| compound | space group | method | result |
|---|---|---|---|
| Pt$_6$Mo$_{12}$Cu$_4$Ta$_{15}$ | P2$_1$/m, monoclinic | ML-r2SCAN | E$_{form}$ -0.32 eV atom⁻¹ |
| LiHf2S4 | Fd-3m | ML-r2SCAN | bulk elastic modulus 68 GPa |